Estimates for ideal, clean interfaces

## R-3c LaAlO3(10-14) on F-43m SiC(110)
surrogate r2SCAN+rVV10 results
work of separation: 3.3 J/m²

## P-3m1 SiTe2(0001) on P63/mmc MoS2(0001)
surrogate r2SCAN+rVV10 results
remark: this method failed a lab check: work of separation
work of separation: 0.3 J/m²

## W$_5$Si$_3$ (110)/LaPt$_2$ (111)
surrogate r2SCAN+rVV10 results
work of separation: 3 J/m²

## Ti (0001)/Ni$_2$Ge (101)
surrogate r2SCAN+rVV10 results
work of separation: 4.5 J/m²

## Ti$_3$Al (0001)/PdCoO$_2$ (0001)
surrogate r2SCAN+rVV10 results
work of separation: 6.6 J/m²

## Y$_2$BiO$_2$ (001)/NiGe (011)
surrogate r2SCAN+rVV10 results
work of separation: 2.4 J/m²

## ZrSi$_2$ (010)/NiSb (10$\bar{1}$0)
surrogate r2SCAN+rVV10 results
work of separation: 2.1 J/m²

## CuAl$_2$ (110)/Hf (10$\bar{1}$0)
surrogate r2SCAN+rVV10 results
work of separation: 3.3 J/m²

## Ba$_3$TiS$_5$ (001)/ThS$_2$ (100)
surrogate r2SCAN+rVV10 results
work of separation: 1.1 J/m²

## Cu$_2$ZnSnSe$_4$ (100)/CaWO$_4$ (001)
surrogate r2SCAN+rVV10 results
work of separation: 0.3 J/m²

## SrGa$_4$ (103)/SrZn$_2$As$_2$ (10$\bar{1}$1)
surrogate r2SCAN+rVV10 results
remark: this method failed a lab check: work of separation
work of separation: 1 J/m²

## NiAl (110)/Ta (100)
surrogate r2SCAN+rVV10 results
work of separation: 3.7 J/m²